Q: What does ML-r²SCAN give for largely disordered Ag3Tc on top of a-Al2O3 (remark: a learned potential made the glass; this method failed a lab check)?
A: The effective work function is 4.3 eV.

Task: estimate the ML-r²SCAN result for Ga/Mn site exchange in MnGa3 (P42/mnm, no. 136) (charge: 0).
Answer: energy to exchange two nearby atoms 2.0 eV